ML estimates:

AlNaTiO4(100) surface in No. 91 by ML-r²SCAN -> surface energy σ 1.20 J/m^2